Estimated by a model fitted to DFT

At the surrogate HSE level, Si on La's site next to interstitial Cu in hexagonal La2O3 [P-3m1] (remark: shallow levels aren't counted) shows a charge-state transition level (4+/3+) referenced to the VBM of 0.54 eV.